# Approximate values from a learned model for real and hypothetical materials

ZrMo₈O₂₆ [P1̄], (010) surface plane, from the bulk band edges / ML-hybrid DFT (HSE06) / IP: 9.23 eV